# Neural-network predictions for known or invented materials (not calculations)

## glassy Ge28N18Ti27Zr27
ML-DFT (r2SCAN) results
remark: a learned potential made the glass
formation energy E_f: -0.88 eV atom⁻¹

## amorphous Ti65B21La14 oxide
ML-r²SCAN+rVV10 results
remark: a learned potential made the glass
formation energy E_f: -3.23 eV atom⁻¹

## glassy B23Fe51Ga5N21
ML-DFT (r2SCAN) results
remark: a learned potential made the glass
formation energy E_f: -0.02 eV atom⁻¹

## glassy S37Si4Te59
ML-r²SCAN+rVV10 results
remark: a learned potential made the glass
formation energy E_f: 0.05 eV atom⁻¹

## amorphous Al35Hf33Pb17As15 oxide
ML-r²SCAN+rVV10 results
remark: a learned potential made the glass
formation energy E_f: -2.89 eV atom⁻¹

## glassy Ge49Sb51
ML-r²SCAN+rVV10 results
remark: a learned potential made the glass
formation energy E_f: 0.16 eV atom⁻¹

## glassy H26Si6Zr68 (2.274 g/cc)
ML-r²SCAN+rVV10 results
remark: a learned potential made the glass
formation energy E_f: -0.26 eV atom⁻¹

## glassy Se8Si28Te64
ML-r²SCAN+rVV10 results
remark: a learned potential made the glass
formation energy E_f: -0.01 eV atom⁻¹

## melt-quenched amorphous Cu23Fe51Ni13Zr13
ML-DFT (r2SCAN) results
remark: a learned potential made the glass
formation energy E_f: 0.05 eV atom⁻¹

## glassy Hf0.8B0.2O1.9
ML-r²SCAN+rVV10 results
remark: a learned potential made the glass
formation energy E_f: -3.53 eV atom⁻¹

## glassy AlSiOxNy (Al:Si = 66:34, O:N = 40:60)
ML-r²SCAN+rVV10 results
remark: a learned potential made the glass
formation energy E_f: -1.96 eV atom⁻¹

## amorphous Hf71Si16Ta13 oxide
ML-r²SCAN+rVV10 results
remark: a learned potential made the glass
formation energy E_f: -3.49 eV atom⁻¹

## melt-quenched amorphous B33Co39Ni28
ML-DFT (r2SCAN) results
remark: a learned potential made the glass
formation energy E_f: -0.05 eV atom⁻¹

## glassy As31In7Te62
ML-r²SCAN+rVV10 results
remark: a learned potential made the glass
formation energy E_f: 0.05 eV atom⁻¹

## glassy Nb0.44Ti0.41La0.15O2.145
ML-r²SCAN+rVV10 results
remark: a learned potential made the glass
formation energy E_f: -3.19 eV atom⁻¹

## amorphous Si65Al25Zr10 oxynitride with 51% N
ML-r²SCAN+rVV10 results
remark: a learned potential made the glass
formation energy E_f: -2.05 eV atom⁻¹

## glassy Al0.66Ge0.23Ta0.11O1.725
ML-r²SCAN+rVV10 results
remark: a learned potential made the glass
formation energy E_f: -2.81 eV atom⁻¹

## a-Ga<sub>13.8</sub>La<sub>9.7</sub>Si<sub>8.6</sub>Hf<sub>5.2</sub>O<sub>62.8</sub>
ML-r²SCAN+rVV10 results
remark: a learned potential made the glass
formation energy E_f: -3.00 eV atom⁻¹

## amorphous Hf83Al17 oxynitride with 33% N
ML-r²SCAN+rVV10 results
remark: a learned potential made the glass
formation energy E_f: -2.95 eV atom⁻¹

## glassy In0.76Ba0.24O1.38
ML-r²SCAN+rVV10 results
remark: a learned potential made the glass
formation energy E_f: -2.02 eV atom⁻¹

## glassy Si0.75Ta0.13Ti0.12O2.065
ML-r²SCAN+rVV10 results
remark: a learned potential made the glass
formation energy E_f: -3.01 eV atom⁻¹

## glassy Ge20K18Se30Te32
ML-r²SCAN+rVV10 results
remark: a learned potential made the glass
formation energy E_f: -0.28 eV atom⁻¹

## glassy SiBOxNy (Si:B = 56:44, O:N = 54:46)
ML-r²SCAN+rVV10 results
remark: a learned potential made the glass
formation energy E_f: -1.87 eV atom⁻¹

## glassy In0.59Ca0.41O1.295
ML-r²SCAN+rVV10 results
remark: a learned potential made the glass
formation energy E_f: -2.24 eV atom⁻¹

## melt-quenched amorphous B24Co48Fe28
ML-DFT (r2SCAN) results
remark: a learned potential made the glass
formation energy E_f: 0.00 eV atom⁻¹

## glassy C38N42Ti20 (2.462 g/cc)
ML-r²SCAN+rVV10 results
remark: a learned potential made the glass
formation energy E_f: -0.60 eV atom⁻¹

## glassy Te0.47Zn0.46Y0.07O1.505
ML-r²SCAN+rVV10 results
remark: a learned potential made the glass
formation energy E_f: -1.51 eV atom⁻¹

## glassy As22S16Sb33Te29
ML-r²SCAN+rVV10 results
remark: a learned potential made the glass
formation energy E_f: 0.01 eV atom⁻¹

## glassy Ga0.5Al0.39Hf0.11O1.555
ML-r²SCAN+rVV10 results
remark: a learned potential made the glass
formation energy E_f: -2.68 eV atom⁻¹

## amorphous Mo63B32Si5
ML-DFT (r2SCAN) results
remark: a learned potential made the glass
formation energy E_f: -0.06 eV atom⁻¹

## glassy SiCaOxNy (Si:Ca = 84:16, O:N = 51:49)
ML-r²SCAN+rVV10 results
remark: a learned potential made the glass
formation energy E_f: -2.05 eV atom⁻¹

## amorphous La63Al25Y6Hf6 oxynitride with 32% N
ML-r²SCAN+rVV10 results
remark: a learned potential made the glass
formation energy E_f: -2.87 eV atom⁻¹